Predictions of a model fitted to DFT for known or invented materials:

## trigonal rubidium tellurite (Rb₂TeO₃) in P3̄, #147, hydrogen interstitial, optimal growth conditions for forming the defect
ML-r²SCAN with HSE06 band edges results
remark: further charges may be stable
formation energy for EF in the middle of the band gap: 1.0 eV

## Ba2AcZr3AsO8 in P4/nmm, interstitial Li
an ML model of the study of a defect (r²SCAN, against HSE06's band edges) results
remark: further charges may be stable
E_f(defect) at EF = (EV + EC)/2 for the most favorable chemical potentials: 0.9 eV